compound & space group & functional & interband ε$_{2}$ at 0.75 eV \\
\hline
CoRhW$_{2}$C$_{8}$ & R3 & ML-r²SCAN & 24.5 \\
V$_{16}$Ag$_{9}$Sn$_{3}$Ru$_{4}$ & Cmmm & ML-r²SCAN & 50.3 \\
LaNiZn & P-62m & ML-r²SCAN & 58 \\
TiNi8SnSb & I4/mmm & ML-r²SCAN & 53 \\
ScPtCuAl & F$\bar{4}$3m & ML-r²SCAN & 31.2 \\
Sr3Ni2Al & P4/mmm & ML-r²SCAN & 32.3 \\
Ta$_{2}$Nb$_{8}$GaPt & P$\bar{6}$2m & ML-r²SCAN & 76 \\
DyRh3C & Pm-3m & ML-r²SCAN & 25.4 \\
NaCu$_{2}$Zn$_{5}$ & Immm & ML-r²SCAN & 56 \\
Y$_{13}$Zn$_{6}$In$_{3}$Ni$_{15}$ & P1 & ML-r²SCAN & 49.7 \\
WRu$_{2}$Ni$_{4}$ & C2/m & ML-r²SCAN & 97 \\
Sc$_{3}$In$_{5}$Ag$_{4}$Ru$_{17}$ & P3m1 & ML-r²SCAN & 61 \\
Mg$_{8}$Pt$_{2}$Hf & Imm2 & ML-r²SCAN & 60 \\
CsAl3CdSiPt6 & P4/mmm & ML-r²SCAN & 25.9 \\
OsAuIr$_{2}$ & I$\bar{4}$m2 & ML-r²SCAN & 100 \\
ZrScN & P4/nmm & ML-r²SCAN & 30.6 \\
La$_{3}$Zn$_{4}$P$_{4}$ & Immm & ML-r²SCAN & 23.0 \\
Co$_{8}$Ge$_{2}$Si & P4/m & ML-r²SCAN & 32.5 \\
Cr3Pd12In & P4/mmm & ML-r²SCAN & 59 \\
ScTi$_{3}$Zn$_{16}$O$_{12}$ & Pm$\bar{3}$n & ML-r²SCAN & 7.8 \\
CuAg$_{9}$Au$_{2}$ & P$\bar{1}$ & ML-r²SCAN & 14.5 \\
CuSi$_{3}$Ge$_{9}$As$_{3}$Rh$_{12}$ & P3m1 & ML-r²SCAN & 25.8 \\
MoLa$_{2}$ & Cmmm & ML-r²SCAN & 58 \\
ScNbGe$_{2}$ & P2/c & ML-r²SCAN & 46.3 \\
Nd$_{2}$Y$_{10}$Zn$_{5}$Si$_{5}$ & Cm & ML-r²SCAN & 36.1 \\
LaSc$_{4}$S$_{6}$ & Cmcm & ML-r²SCAN & 16.3 \\
TiFe5Al2 & P4/mmm & ML-r²SCAN & 39.6 \\
Hf$_{2}$In$_{3}$ & Pnma & ML-r²SCAN & 39.2 \\
CdGeTe$_{3}$ & R3m & ML-r²SCAN & 23.3 \\
Sc4CuSe3 & Cmmm & ML-r²SCAN+rVV10 & 26.9 \\
YOs$_{2}$Si$_{2}$ & I4/mmm & ML-r²SCAN & 35.3 \\
PrAl₆Se₈ & R-3 & ML-r²SCAN & 3.44 \\